Ca8RhPt2 in No. 8
functional: ML-PBEsol + spin-orbit coupling
ρ(300 K): 36.7 μΩ-cm

Re2P3W7 in No. 8
functional: ML-r²SCAN
ρ(300 K): 62 μΩ-cm